| Compound | Symmetry | Theory | Visible transmittance T_vis at a film thickness of 10 nm [%] |
|---|---|---|---|
| La2PdAu2 | C2/m | ML-r2SCAN meta-GGA | 39.9 |
| Y2LaCaGe4 | P2/m | ML-r2SCAN meta-GGA | 31.1 |
| ZnCu7 | Fm-3m | ML-r2SCAN meta-GGA | 43.2 |
| Zr3CoS6 | R-3 | ML-r2SCAN meta-GGA | 52.1 |